{"compound": "amorphous silicon aluminum lanthanum oxide (Al/(Si+Al+La) = 0.36, La/(Si+Al+La) = 0.21)", "method": "ML-r2SCAN", "remark": "a learned potential made the glass", "estimated gap with tail states [eV]": 4.34}